{"compound": "Au4Pt6Sn8Re12Al3", "space_group": "P-3m1", "method": "ML-r²SCAN", "estimated band gap [eV]": 0.00}
{"compound": "P4/mmm TiAl (101)/P-6m2 InSe (0001) interface", "method": "ML-r²SCAN+rVV10 with HSE06 band edges", "remark": "this method failed a lab check", "electron barrier [eV]": 0.51}
{"compound": "ScGa2AsSe3", "space_group": "Cm", "method": "ML-r²SCAN+rVV10", "mean lattice thermal conductivity with one isotope of each element at 300 K by the Boltzmann equation in r2SCAN [W/(m K)]": 6.9}
{"compound": "film of P6_3mc ZnO (0001)A on C2/c MgGeO3 (11-1)", "method": "ML-r²SCAN+rVV10 with HSE06 band edges", "valence offset (film less substrate) [eV]": 0.96}
{"compound": "Bi2CaO6", "space_group": "P42/mnm", "system": "(110) surface", "method": "ML-r²SCAN", "surface energy [J/m2]": 0.89}
{"compound": "SnSrSbF6", "space_group": "P3", "method": "ML-r²SCAN", "hole mass [m_e]": 3.20}
{"compound": "HgCaPdTe3", "space_group": "C2/m", "system": "(001) face", "method": "ML-r²SCAN+rVV10", "surface energy [J/m2]": 0.31}
{"compound": "C32H28F6N8O4Zn", "space_group": "P-1", "system": "Se on F's site", "method": "ML-HSE06", "remark": "further charges may be stable", "transition level above valence band (+1/0) [eV]": 1.76}
{"compound": "UCa4K2Si4O16", "space_group": "P-1", "method": "ML-r²SCAN", "shear modulus [GPa]": 38.6}
{"compound": "PtCu6O8", "space_group": "Immm", "method": "ML-r²SCAN", "shear modulus [GPa]": 35.3}
{"compound": "NaCuZrSeS2", "space_group": "Cmcm", "system": "Zr migration by the vacancy mechanism, charge: 2, path: the easiest", "method": "ML-r²SCAN on a learned potential's paths", "migration barrier [eV]": 1.56}
{"compound": "CuP2O6", "space_group": "P21/c", "method": "ML-r²SCAN, quasi-harmonic to first order", "mean linear thermal expansion at 300 K by r2SCAN [10⁻⁶/K]": 10.0}